Estimates for ideal, clean interfaces

estimated r2SCAN+rVV10 predicts that Ga(010) on Nb-ended Nb2AlC(0001) (211 MAX structure) (remark: this method has passed no lab check, and failed one on pairs that react) has an ideal work of separation (W_sep) of 3.92 J/m^2.
estimated r2SCAN+rVV10 predicts that a PrMg(110)/YIr2(110) junction has a separation work of 3.51 J/m^2.
estimated r2SCAN+rVV10 predicts that a LuS(100)/CoAl(100) junction has a separation work of 3.25 J/m^2.
estimated r2SCAN+rVV10 gives a Sn(110)/KNdS2(0001) junction (remark: this method failed a lab check: work of separation) a separation work of 0.35 J/m^2.
estimated r2SCAN+rVV10 predicts that Pm-3m SrMg(110) on I41md NbP(103) has a separation work of 2.08 J/m^2.
estimated r2SCAN+rVV10 predicts that Pm-3m TiIr3(100) on Fd-3m HfMo2(111) has a separation work of 6.27 J/m^2.
estimated r2SCAN+rVV10 predicts that a Pd7Se2(10-1)/K3AuO(110) junction (remark: this method failed a lab check: work of separation) has a separation work of 0.96 J/m^2.
estimated r2SCAN+rVV10 gives a CdSnAs2(100)/InP(110) junction a separation work of 0.87 J/m^2.
estimated r2SCAN+rVV10 predicts that a ZrSe3(001)/K2S(111) junction has a separation work of 0.29 J/m^2.
estimated r2SCAN+rVV10 predicts that a CaNb2O6(100)/AlInN2(100) [wurtzite (11-20)] junction has a separation work of 1.09 J/m^2.
estimated r2SCAN+rVV10 gives the K(110)–SnO2(101) (rutile type) interface (remark: this method failed a lab check: a work of adhesion's change between two substrates) an ideal work of separation (W_sep) of 1.76 J/m^2.
estimated r2SCAN+rVV10 predicts that a TiSi(001)/TiGa3(101) junction has a separation work of 2.83 J/m^2.